Rough figures, taken from calculations and perturbed at random

Q: What does approximate HSE06 give for Al on Hf's site next to Ti on Hf's site in monoclinic HfO2 (space group P21/c)?
A: The binding energy for Al_Hf[-] + Ti_Hf[0] → (Al_Hf-Ti_Hf)[-] (> 0 is attractive) is -0.24 eV.

Task: estimate the approximate HSE06 result for a Hf–Zn defect pair (Hf_In–Zn_Ga) in monoclinic InGaZnO4 (IGZO) (space group P2/m, #10) (ordered alloy structure).
Answer: binding energy for Hf_In[+] + Zn_Ga[-] → (Hf_In-Zn_Ga)[0] (> 0 is attractive) 0.58 eV